Machine-learning estimates, not calculations

Within surrogate HSE06, the nitrogen–lithium complex (N(Si)–Li(i)) in Si (remark: shallow levels aren't counted) is found to have a (+1/0) defect level below the bottom of the conduction band of 1.13 eV. The yttrium–chromium complex (Y(In)–Cr(i)) in cubic In2O3 was studied in estimated HSE06 (remark: shallow levels aren't counted), where its (+1/0) defect level below the bottom of the conduction band equals 0.03 eV. Pt migration by the interstitial mechanism in YOF (R-3m) (rhombohedral, charge +1) was studied in estimated r²SCAN, where its migration barrier equals 1.55 eV. Within ML-estimated HSE06, the arsenic–scandium complex (As(In)–Sc(Ga)) in InGaZnO4 (P2/m) (ordered arrangement of the alloy atoms) is found to have a complex binding energy (positive if bound) for E_F at the CBM of 0.18 eV. Within ML-estimated HSE06, the tin–zirconium complex (Sn(Al)–Zr(Al)) in α-Al2O3 is found to have a complex binding energy (positive if bound) for (Sn(Al)-Zr(Al))⁰ from Sn(Al)⁻¹ + Zr(Al)⁺¹ of 1.63 eV. Within ML-HSE06, the oxygen–carbon complex (O(N)–C(i)) in β-Si3N4 (remark: shallow levels aren't counted) is found to have a (0/−1) defect level above the top of the valence band of 2.66 eV. The chlorine–sulfur complex (Cl(C)–S(C)) in 3C-SiC (F-43m) was studied in ML-estimated HSE06 (remark: shallow levels aren't counted), where its (+3/+2) defect level above the top of the valence band equals 1.82 eV. Within ML-r²SCAN, Cd migration by the vacancy mechanism in La2O3 (P-3m1) (hexagonal, on La's site, paired with a vacancy of La, charge -4) is found to have a migration barrier of 1.45 eV.